Surrogate-model predictions

When a complex of Zr substituting for In and one Fe atom in place of a host Zn atom at nearest-neighbour separation in InGaZnO4 (P2/m) (an ordered alloy) is calculated with surrogate HSE06, the binding energy of the complex formed via Fe_Zn(+1) + Zr_In(+1) → Fe_Zn–Zr_In(+2) is -0.23 eV.